Neural-network predictions for possibly hypothetical materials

We ran ML-r2SCAN on BaNb2Al2P2O14 in Cmc21 and found that its electron polaron mass is 11 m_e.
We ran ML-r²SCAN+rVV10 and r²SCAN on AuPSe4 in P-1 and found that its electron polaron mass is 0.7 m_e.
We ran ML-r2SCAN on BaSnP2O8 in C2/c and found that its electron polaron mass is 1.4 m_e.
We ran ML-r2SCAN on SnMgAs2S4O4 in C2/m and found that its electron polaron mass is 0.8 m_e.
When BaBePO4F in Cc is calculated with ML-r2SCAN, the electron polaron mass is 1.1 m_e.
We ran ML-r2SCAN on SnGd4O7 in Pmn21 and found that its electron polaron mass is 1.7 m_e.
When Zn7CdO8 in F-43m is calculated with ML-r2SCAN, the electron polaron mass is 0.18 m_e.
When BeB2O4 in P1 is calculated with ML-r2SCAN, the electron polaron mass is 1.0 m_e.
We ran ML-r2SCAN on TaSr3NaO6 in R-3c and found that its electron polaron mass is 2.6 m_e.
We ran ML-r²SCAN+rVV10 and r²SCAN on CuGe2BP4 in I-4 and found that its electron polaron mass is 0.30 m_e.
When Sc2Ho3Ac3S12 in Cc is calculated with ML-r2SCAN, the electron polaron mass is 2.1 m_e.
When Bi3YI12 in P21212 is calculated with ML-r²SCAN+rVV10 and r²SCAN, the electron polaron mass is 1.2 m_e.
We ran ML-r2SCAN on In2Cu2GeS6 in Cc and found that its electron polaron mass is 0.19 m_e.
When Zn2MgS3 in Cc is calculated with ML-r²SCAN+rVV10 and r²SCAN, the electron polaron mass is 0.25 m_e.
We ran ML-r2SCAN on Cu2InAl2Li5S6Br2 in P-1 and found that its electron polaron mass is 1.2 m_e.
When ZnGeNb2O8 in C2/m is calculated with ML-r2SCAN, the electron polaron mass is 5 m_e.
When WPtSe4 in P312 is calculated with ML-r²SCAN+rVV10 and r²SCAN, the electron polaron mass is 0.6 m_e.
We ran ML-r2SCAN on Zn2SiO4 in I-42d and found that its electron polaron mass is 0.5 m_e.
When SrZn3C4O12 in R32 is calculated with ML-r2SCAN, the electron polaron mass is 2.4 m_e.
We ran ML-r²SCAN+rVV10 and r²SCAN on K2P3 in Fddd and found that its electron polaron mass is 1.3 m_e.
When In7Al7ScBa3Sb17 in Cc is calculated with ML-r²SCAN+rVV10 and r²SCAN, the electron polaron mass is 0.33 m_e.
When Si2Se3O in Cm is calculated with ML-r²SCAN+rVV10 and r²SCAN, the electron polaron mass is 0.7 m_e.
When lead aluminate (PbAl2O4) in Pna21 is calculated with ML-r2SCAN, the electron polaron mass is 2.6 m_e.
When CuLuCaSe3 in Cmcm is calculated with ML-r2SCAN, the electron polaron mass is 0.9 m_e.
When Al2CaBa5O8F2 in Fmm2 is calculated with ML-r2SCAN, the electron polaron mass is 1.8 m_e.
We ran ML-r²SCAN+rVV10 and r²SCAN on Au3Bi5K10Cs2 in P1 and found that its electron polaron mass is 0.4 m_e.
When Zn2GaO5B in Pbam is calculated with ML-r2SCAN, the electron polaron mass is 0.5 m_e.
When Mg3Ra4H14 in P-62m is calculated with ML-r2SCAN, the electron polaron mass is 1.2 m_e.
When TaHf7O16 in P1 is calculated with ML-r2SCAN, the electron polaron mass is 7 m_e.
When SrCdS2 in I-42d is calculated with ML-r2SCAN, the electron polaron mass is 0.36 m_e.
When Au3Si4P4H in R3m is calculated with ML-r2SCAN, the electron polaron mass is 0.21 m_e.
When SnAl4O7 in Pmn21 is calculated with ML-r2SCAN, the electron polaron mass is 1.1 m_e.